Learned estimates of DFT results (not simulated directly)

Task: estimate the ML-DD-RSH-CAM result for beryllium-site aluminum (Al(Be)) in BeN4Si2Zn (space group I-4) (remark: further charges may be stable).
Answer: transition level ε(+1/0) measured from the VBM 5.47 eV

Task: estimate the ML-HSE06 hybrid DFT result for a cadmium-on-copper antisite (Cd(Cu)) in CdCu2S4Sn (space group I-42m) (remark: further charges may be stable).
Answer: transition level ε(+1/0) measured from the VBM 1.07 eV

Task: estimate the ML-DD-RSH-CAM result for tin-site antimony (Sb(Sn)) in N4Sn3 (space group Fd-3m) (remark: further charges may be stable).
Answer: transition level ε(+1/0) measured from the VBM 1.70 eV

Task: estimate the ML-HSE06 hybrid DFT result for the copper self-interstitial (Cu(i)) in Cu4LuS8Y3 (space group Immm) (remark: further charges may be stable).
Answer: transition level ε(+1/0) measured from the VBM 2.17 eV

Task: estimate the ML-HSE06 hybrid DFT result for substitutional niobium (Nb(Si)) in Si (space group Fd-3m) (remark: further charges may be stable).
Answer: transition level ε(+1/0) measured from the VBM 0.35 eV

Task: estimate the ML-HSE06 hybrid DFT result for indium-site tin (Sn(In)) in Ag2In2Se3Te (space group C2) (remark: further charges may be stable).
Answer: transition level ε(+1/0) measured from the VBM 0.95 eV

Task: estimate the ML-HSE06 hybrid DFT result for Si on As's site in Ca5Ga2As6 (space group Pbam) (remark: further charges may be stable).
Answer: transition level ε(+1/0) measured from the VBM 0.02 eV

Task: estimate the ML-r²SCAN with HSE06 band edges result for selenium-site chlorine (Cl(Se)) in B2BaSe6 (space group Cmce) (remark: further charges may be stable).
Answer: transition level ε(+1/0) measured from the VBM 0.95 eV

Q: What does ML-r²SCAN with HSE06 band edges give for interstitial Ba in BaSn7N10 (space group P1) (remark: further charges may be stable)?
A: The transition level ε(+1/0) measured from the VBM is 1.73 eV.

Q: What does ML-r²SCAN with HSE06 band edges give for a titanium-on-cadmium antisite (Ti(Cd)) in Cd2P4SiTi (space group I-4) (remark: further charges may be stable)?
A: The transition level ε(+1/0) measured from the VBM is 1.07 eV.

Q: What does ML-HSE06 hybrid DFT give for V on Sn's site in Sn(IO3)4 (space group P-1) (remark: further charges may be stable)?
A: The transition level ε(+1/0) measured from the VBM is 1.39 eV.

Task: estimate the ML-DD-RSH-CAM result for selenium-site fluorine (F(Se)) in Sc2Se3 (space group Fddd) (remark: further charges may be stable).
Answer: transition level ε(+1/0) measured from the VBM 1.68 eV

Q: What does ML-DD-RSH-CAM give for an iridium-on-potassium antisite (Ir(K)) in IrKSe2 (space group P-3m1) (remark: further charges may be stable)?
A: The transition level ε(+1/0) measured from the VBM is 0.53 eV.

Task: estimate the ML-HSE06 hybrid DFT result for sulfur-site iodine (I(S)) in Ag2CdS3SeSn (space group Cm) (remark: further charges may be stable).
Answer: transition level ε(+1/0) measured from the VBM 1.10 eV

Task: estimate the ML-HSE06 hybrid DFT result for sulfur-site chlorine (Cl(S)) in K3O3STa (space group P2_1/m) (remark: further charges may be stable).
Answer: transition level ε(+1/0) measured from the VBM 3.80 eV

Task: estimate the ML-HSE06 hybrid DFT result for beryllium-site aluminum (Al(Be)) in BeHg2Te3 (space group Cmc2_1) (remark: further charges may be stable).
Answer: transition level ε(+1/0) measured from the VBM 1.23 eV

Q: What does ML-DD-RSH-CAM give for interstitial Pt in Li2Pt(BrO3)6 (space group P3) (remark: further charges may be stable)?
A: The transition level ε(+1/0) measured from the VBM is 3.93 eV.

Task: estimate the ML-HSE06 hybrid DFT result for strontium-site aluminum (Al(Sr)) in Nb2O10Sr5 (space group Cmc2_1) (remark: further charges may be stable).
Answer: transition level ε(+1/0) measured from the VBM 3.85 eV

Q: What does ML-r²SCAN with HSE06 band edges give for nitrogen-site tin (Sn(N)) in C8H12N2O6 (space group P2_1) (remark: further charges may be stable)?
A: The transition level ε(+1/0) measured from the VBM is 2.15 eV.

Task: estimate the ML-HSE06 hybrid DFT result for an oxygen-on-chlorine antisite (O(Cl)) in ClO8PPb2Se2 (space group P2_1) (remark: further charges may be stable).
Answer: transition level ε(+1/0) measured from the VBM 1.06 eV

Q: What does ML-r²SCAN with HSE06 band edges give for the aluminum self-interstitial (Al(i)) in AlH2O4V (space group C2/m) (remark: further charges may be stable)?
A: The transition level ε(+1/0) measured from the VBM is 2.81 eV.

Q: What does ML-HSE06 hybrid DFT give for a nitrogen monovacancy (V(N)) in Al2N3Sc (space group P6_3mc) (remark: further charges may be stable)?
A: The transition level ε(+1/0) measured from the VBM is 3.32 eV.

Q: What does ML-HSE06 hybrid DFT give for a strontium-on-scandium antisite (Sr(Sc)) in CaO5Sc2Sr (space group Pnma) (remark: further charges may be stable)?
A: The transition level ε(+1/0) measured from the VBM is 0.27 eV.

Task: estimate the ML-r²SCAN with HSE06 band edges result for interstitial Ag in AgYO2 (space group R-3m) (remark: further charges may be stable).
Answer: transition level ε(+1/0) measured from the VBM 2.70 eV

Task: estimate the ML-HSE06 hybrid DFT result for Nb on B's site in NaPbB5O9 (space group P21/c) (remark: further charges may be stable).
Answer: transition level ε(+1/0) measured from the VBM 3.43 eV

Task: estimate the ML-HSE06 hybrid DFT result for antimony-site chromium (Cr(Sb)) in AuO4Sb (space group P2/c) (remark: further charges may be stable).
Answer: transition level ε(+1/0) measured from the VBM 0.31 eV

Q: What does ML-HSE06 hybrid DFT give for a selenium-on-copper antisite (Se(Cu)) in wurtzite-stannite Cu2FeSe4Si (remark: further charges may be stable)?
A: The transition level ε(+1/0) measured from the VBM is 0.52 eV.

Q: What does ML-r²SCAN with HSE06 band edges give for hydrogen at an interstitial site (H(i)) in RhSbSe (space group P2_13) (remark: further charges may be stable)?
A: The transition level ε(+1/0) measured from the VBM is 1.12 eV.

Task: estimate the ML-HSE06 hybrid DFT result for selenium-site fluorine (F(Se)) in AgInSSe (space group Cc) (remark: further charges may be stable).
Answer: transition level ε(+1/0) measured from the VBM 1.22 eV

Task: estimate the ML-HSE06 hybrid DFT result for a germanium-on-aluminum antisite (Ge(Al)) in Al2Ge3Ru3 (space group P-1) (remark: further charges may be stable).
Answer: transition level ε(+1/0) measured from the VBM 0.45 eV

Task: estimate the ML-r²SCAN+rVV10 with HSE06 band edges result for lithium-site strontium (Sr(Li)) in CdGeLi2Se3Te (space group Cm) (remark: further charges may be stable).
Answer: transition level ε(+1/0) measured from the VBM 1.73 eV

Q: What does ML-HSE06 hybrid DFT give for Pb on Bi's site in SrBiO2Br (space group Cmcm) (remark: further charges may be stable)?
A: The transition level ε(+1/0) measured from the VBM is 0.69 eV.